These calculated values have been blurred a little, so none is exact.

[approximate DFT (r2SCAN)] The Gibbs free energy of grain boundary segregation for the Cu host with vanadium solute at T = 450 K is -0.20 eV.
Within approximate DFT (r2SCAN), the Gibbs free energy of grain boundary segregation for Li in Ti at 550 K comes to -0.19 eV.
Modelling the Ir host with Mo solute at T = 600 K with approximate DFT (r2SCAN), one finds that the Gibbs free energy of grain boundary segregation is about 0.1 eV.
Evaluating the Gibbs free energy of grain boundary segregation for Zn in Ag at 550 K with approximate DFT (r2SCAN) gives -0.30 eV.
The approximate DFT (r2SCAN) result for the Gibbs free energy of grain boundary segregation of the Pt host with Pd solute at T = 650 K is 0.13 eV.
If you need the Gibbs free energy of grain boundary segregation for In in Ti at 750 K, approximate DFT (r2SCAN) gives -0.39 eV.
What does approximate DFT (r2SCAN) give for the Gibbs free energy of grain boundary segregation of Zn in Pd at 900 K? -0.22 eV.
In this work, the Gibbs free energy of grain boundary segregation for the Mo host with Ta solute at T = 650 K at the approximate DFT (r2SCAN) level is about -0.2 eV.
Estimated Gibbs free energy of grain boundary segregation for Sn in hcp Co at 700 K (approximate DFT (r2SCAN)): about -0.36 eV.
The entry for the Ru host with Sr solute at T = 400 K records the approximate DFT (r2SCAN) Gibbs free energy of grain boundary segregation as about -0.78 eV.
For reference, the approximate DFT (r2SCAN) Gibbs free energy of grain boundary segregation for the Co host with Ga solute at T = 750 K is about -0.3 eV.
For a system consisting of the Ag host with Bi solute at T = 500 K, the approximate DFT (r2SCAN) Gibbs free energy of grain boundary segregation is -0.27 eV.
Question: For the W host with Be solute at T = 800 K, what is the Gibbs free energy of grain boundary segregation in approximate DFT (r2SCAN)? Answer: about -1.60 eV.
The predicted Gibbs free energy of grain boundary segregation for the Co host with N solute at T = 750 K, using approximate DFT (r2SCAN), is about -0.94 eV.
Modelling the Rh host with C solute at T = 550 K with approximate DFT (r2SCAN), one finds that the Gibbs free energy of grain boundary segregation is about -0.57 eV.
Q: What is the approximate DFT (r2SCAN) Gibbs free energy of grain boundary segregation for the Al host with N solute at T = 700 K? A: about -0.5 eV.
Within the approximate DFT (r2SCAN) approximation, the Gibbs free energy of grain boundary segregation for Mg in Ta at 850 K takes the value about -0.42 eV.
In the case of the Ag host with Zr solute at T = 700 K, the Gibbs free energy of grain boundary segregation from approximate DFT (r2SCAN) is -0.2 eV.
